# Values estimated by a neural network for materials that may not exist

RhSi/GaN(10-10) metal-semiconductor junction / ML-DFT (r2SCAN) / areal energy density of the interface 1.6 J/m2
C10H12N2O4S (P-1) / ML-DFT (r2SCAN) (remark: without LO-TO splitting) / highest-frequency Γ mode without LO–TO splitting 3273 cm^-1
Sr<sub>2</sub>MgN<sub>2</sub> (I4/mmm) / ML-DFT (r2SCAN) / high-frequency dielectric constant 5.7
Rb<sub>2</sub>Au<sub>3</sub> (R-3m) / ML-DFT (r2SCAN) / formation energy -0.3 eV/atom
Mg2GeS4 (Imma) / ML-r2SCAN+rVV10 / rigidity modulus 33 GPa
MgFeAl2Cr2O8 (Imm2) / ML-hybrid DFT (HSE06) / predicted VBM–CBM gap 2.9 eV
Pb<sub>2</sub>PdBr<sub>6</sub> (P2<sub>1</sub>/c) / ML-r2SCAN+rVV10 / effective mass of holes 2.8 m_e
Hg<sub>0.625</sub>Zn<sub>0.375</sub>S<sub>0.8125</sub>Te<sub>0.1875</sub>/Zn<sub>0.0625</sub>Cd<sub>0.5</sub>Mg<sub>0.4375</sub>S<sub>0.625</sub>Se<sub>0.375</sub> heterostructure, strained to ZnSe<sub>0.8125</sub>Te<sub>0.1875</sub> (110) / ML-HSE06 + SOC (remark: this method failed a lab check) / CBO (Zn<sub>0.0625</sub>Cd<sub>0.5</sub>Mg<sub>0.4375</sub>S<sub>0.625</sub>Se<sub>0.375</sub> relative to Hg<sub>0.625</sub>Zn<sub>0.375</sub>S<sub>0.8125</sub>Te<sub>0.1875</sub>) 0.9 eV
amorphous Si56Zn35P9 oxide / ML-r2SCAN+rVV10 (remark: a learned potential made the glass) / tensile modulus 62 GPa
VFeSb(100) with a TiO<sub>2</sub>(110) [P4<sub>2</sub>/mnm] overlayer / ML-r2SCAN+rVV10 with HSE06 band edges / VBO (TiO<sub>2</sub> relative to VFeSb) -2.4 eV
crystalline TaAlN<sub>2</sub> deposited on HfO<sub>2</sub> / ML-DFT (r2SCAN) (remark: a learned potential made the glass) / unrelaxed W<sub>ad</sub> 2.6 J/m2
La<sub>2</sub>Sc<sub>2</sub>Mg<sub>15</sub> (R-3m) / ML-DFT (r2SCAN) / bulk resistivity at room temperature 45 micro-ohm cm
calcium selenate (P2<sub>1</sub>/c) / ML-r2SCAN+U / compression modulus 68 GPa
Ta(110) on a LaInO<sub>3</sub>(010) substrate / ML-r2SCAN+rVV10 with HSE06 band edges / Schottky barrier height for electrons 0.9 eV
non-crystalline SiSbTeSe (atomic ratio Si:Sb:Te:Se = 9:19:30:42) / an ML model of a learned potential / mass density (ρ) 4.9 g/cm^3
RbBiO<sub>2</sub>(110) (Cmcm) / ML-DFT (r2SCAN) / ionization potential 3.7 eV
HfGaSi(102) (Pnma) / ML-DFT (r2SCAN) / surface energy 1.3 J/m2
In<sub>0.5</sub>Al<sub>0.375</sub>Ga<sub>0.125</sub>P/AlAs<sub>1−x</sub>Sb<sub>x</sub> (x = 0.1875) heterostructure, strained to GaAs (110) / ML-HSE06 + SOC (remark: this method failed a lab check) / CBO (AlAs<sub>0.8125</sub>Sb<sub>0.1875</sub> relative to In<sub>0.5</sub>Al<sub>0.375</sub>Ga<sub>0.125</sub>P) -0.2 eV
GeRuTe (Pmn2<sub>1</sub>) / ML-DFT (r2SCAN) / static dielectric constant κ 31
Sr<sub>4</sub>CaMg<sub>8</sub>Ag<sub>3</sub>Pt (C2/m) / ML-DFT (r2SCAN) / rigidity modulus 15 GPa
zinc silicon diphosphide (I-42d) / ML-DD-RSH-CAM with spin-orbit coupling / predicted VBM–CBM gap 2.0 eV
Al<sub>x</sub>Ga<sub>1−x</sub>As (x = 0.875)/In<sub>0.0625</sub>Al<sub>0.9375</sub>P<sub>0.6875</sub>Sb<sub>0.3125</sub> heterostructure, strained to Al<sub>0.75</sub>Ga<sub>0.25</sub>As (001) / ML-HSE06 + SOC (remark: this method failed a lab check) / VBO (Al<sub>0.875</sub>Ga<sub>0.125</sub>As relative to In<sub>0.0625</sub>Al<sub>0.9375</sub>P<sub>0.6875</sub>Sb<sub>0.3125</sub>) -0.4 eV
CaCo<sub>2</sub>O<sub>4</sub> (P2/m) / ML-r2SCAN, quasi-harmonic to first order / r2SCAN-calculated average linear thermal expansivity at T = 300 K 7 10⁻⁶/K
Sb(0001)/1L InSe / ML-r2SCAN+rVV10 with HSE06 band edges (remark: this method failed a lab check) / Schottky barrier height for electrons 0.4 eV
amorphous Hf61Mo39 oxide / ML-DFT (r2SCAN) (remark: a learned potential made the glass) / static dielectric constant 16
Nb<sub>2</sub>As<sub>4</sub>O<sub>9</sub> (Pbcn) / ML-DFT (r2SCAN) / formation energy -1.8 eV/atom
NbC on Si(001), with segregated Al / ML-DFT (r2SCAN) / areal energy density of the interface 1.0 J/m2
Ti<sub>2</sub>TaWB<sub>4</sub> (Pmm2) / ML-DFT (r2SCAN) / compression modulus 274 GPa
a-ZrGaB (atomic ratio Zr:Ga:B = 55:9:36) / ML-DFT (r2SCAN) (remark: a learned potential made the glass; the modulus is about 15% above a fully relaxed glass's) / tensile modulus 135 GPa
SnO2 (Pa-3), (100) surface / ML-DFT (r2SCAN) / ionization potential 7.5 eV
NbS<sub>2</sub>/1L TiS<sub>3</sub> / ML-r2SCAN+rVV10 with HSE06 band edges (remark: this method failed a lab check) / Schottky barrier height for electrons 1.0 eV
amorphous SiO2/HfO2 with an oxide layer of 75% Ti and 25% Ga / ML-DFT (r2SCAN) (remark: a learned potential made the glass; this method failed a lab check; the HfO2 is largely crystalline) / ΔV<sub>T</sub> -0.01 V